Estimates from a network trained on simulations for known or invented materials (not simulated directly)

crystal; symmetry; method; result
rhombohedral magnesium indium rhodium oxide (Mg3InRhO6); R3m, rhombohedral; ML-r2SCAN shifted to the HSE06 gap; reciprocal dispersive power 26
Ga2Fe21Sb8Rh3Au14; Pmmn; ML-DFT (r2SCAN); E_coh with spin-orbit coupling 3.9 eV/atom